Surrogate-model predictions

With estimated r2SCAN+rVV10, we obtain for Cs2Se3(010) deposited on barium tritelluride (001) a work of separation of 0.3 J/m².
With estimated r2SCAN+rVV10, we obtain for ThNi2(10-10) deposited on PdCu3(100) a work of separation of 3.4 J/m².
With estimated r2SCAN+rVV10, we obtain for rhombohedral molybdenum disulfide (0001) deposited on indium nitride (11-20) a work of separation of 0.5 J/m².
Calculations on aluminum(100) deposited on SrGeTeO6(11-22) with estimated r2SCAN+rVV10 (remark: this method failed a lab check: work of separation) yield a work of separation of 1.9 J/m².
Calculations on Fm-3m HfN(100) on Fm-3m Cu(110) with estimated r2SCAN+rVV10 yield a work of separation of 2.3 J/m².
With estimated r2SCAN+rVV10, we obtain for Gd2BiO2(001) deposited on Ti2GaN(0001) a work of separation of 3.2 J/m².
Calculations on MgCu2(110) deposited on AgCd2GaS4(100) with estimated r2SCAN+rVV10 (remark: this method failed a lab check: work of separation) yield a work of separation of 1.6 J/m².
With estimated r2SCAN+rVV10, we obtain for zirconium(0001) deposited on MgAl2C2(10-11) (remark: this method failed a lab check: work of separation) a work of separation of 2.4 J/m².
Calculations on Ni3Sn4(20-1) deposited on tin(101) with estimated r2SCAN+rVV10 yield a work of separation of 1.9 J/m².
Calculations on Fd-3m LuIr2(111) on P63/mmc AuSn(0001) with estimated r2SCAN+rVV10 yield a work of separation of 3.1 J/m².
Calculations on Pb(001) on TaB(101) (CrB structure) with estimated r2SCAN+rVV10 (remark: this method has passed no lab check, and failed one on pairs that react) yield a work of separation of 1.9 J/m².
Calculations on HfW2(111) deposited on Co2AlSi2(11-20) with estimated r2SCAN+rVV10 yield a work of separation of 4.6 J/m².
With estimated r2SCAN+rVV10, we obtain for magnesium silicon arsenide (001) deposited on gallium antimonide (110) a work of separation of 0.7 J/m².
With estimated r2SCAN+rVV10, we obtain for Ag(111) on GaPO4(01−12) (berlinite structure) (remark: this method failed a lab check: a work of adhesion's change between two substrates) a work of separation of 0.4 J/m².
With estimated r2SCAN+rVV10, we obtain for LaRh(010) deposited on titanium dioxide (101) (P42/mnm) (remark: this method failed a lab check: work of separation) a work of separation of 1.5 J/m².
Calculations on YRh2(110) deposited on tantalum carbide (100) with estimated r2SCAN+rVV10 yield a work of separation of 3 J/m².